Surrogate-model predictions

Q: What does surrogate r²SCAN+rVV10 give for Ag(001) on VN(001) (rock salt structure) (remark: this method has passed no lab check, and failed one on pairs that react)?
A: The W_sep is 1.4 J/m2.

Q: What does surrogate r²SCAN+rVV10 give for lithium metasilicate-structured Li₂SiO₃(100) with a Fe(110) overlayer (remark: this method failed a lab check: a work of adhesion's change between two substrates)?
A: The W_sep is 0.7 J/m2.

Q: What does surrogate r²SCAN+rVV10 give for P42/mnm Ti2N(110) on Fm-3m LaTe(100)?
A: The W_sep is 1.6 J/m2.

Task: estimate the surrogate r²SCAN+rVV10 result for cubic AuZn(110) deposited on fluorite-type NiSi₂(111).
Answer: W_sep 2.2 J/m2

Task: estimate the surrogate r²SCAN+rVV10 result for C2/c Ba2ZnO3(001) on Pbam PbZrO3(001).
Answer: W_sep 1.7 J/m2

Q: What does surrogate r²SCAN+rVV10 give for Pmmn Ag3Sn(100) on I4/mcm Ta2Si(112)?
A: The W_sep is 2.5 J/m2.

Task: estimate the surrogate r²SCAN+rVV10 result for cubic V₃Sb(100) deposited on body-centered tetragonal In(001).
Answer: W_sep 2.2 J/m2

Q: What does surrogate r²SCAN+rVV10 give for Cmcm ScGe(010) on P3121 BaZnO2(10-10) (remark: this method failed a lab check: work of separation)?
A: The W_sep is 1.6 J/m2.